Estimated by a model fitted to DFT

* zinc-blende GaAs, nearest-neighbour configuration of W occupying one Ga site and Sn on the Ga sublattice: ML-HSE06 binding energy in the neutral charge state 0.37 eV
* o-HfO2 (space group Pca21), W_Hf-W_Hf pair: estimated HSE06 energy gain upon W_Hf(-3) + W_Hf(-3) → W_Hf–W_Hf(-6) -0.42 eV
* monoclinic zirconium dioxide, interstitial vanadium atom complexed with a Zr-site vacancy: estimated HSE06 pairing energy (neutral pair from neutral constituents, energy cost of separating the pair) 7.96 eV
* zinc-blende CdTe (space group F-43m), single Cd vacancy as a nearest neighbour of C occupying one Cd site: estimated HSE06 binding energy in the neutral charge state 2.05 eV